Estimates, from a fitted model

Columns: ML-estimated band gap [eV]; ML-estimated volume per atom [Å³]; ML-estimated incompressibility [GPa]; ML-estimated H_V [HV]
Co4SiC4 0.56 9.19 224 1200
Bi3GaSn2Se8 0.67 27.3 41.1 110
Si0.8Ru0.2O2 2.82 12.94 60 1200
Sb0.02Bi0.98Br 0.31 34.2 18.7 54
LuBiW2O9 3.25 13.52 101 537
CdCu2Se2 1.22 19.58 64 120
Li0.9Na0.1ScO2 6.14 10.49 119 696
Be0.95Co0.05O [C2/c] 5.46 7.73 176 1300
La2Zn9Ag3P5S26 2.78 21.2 46.4 340
LiMg2AlTe4 [I-42m] 3.04 31.0 36.0 170
Na2GeSe3 [Cmc21] 2.40 26.8 23.2 120
Co7GeS5I 0.66 15.85 75 602
In4BrO4F3 3.60 15.06 84 410
KYO2 6.05 15.93 85 410
Tl4Ge5O12 3.44 16.65 43.4 340
Al0.2176La0.4224In0.13Ga0.23N 2.74 13.91 145 1000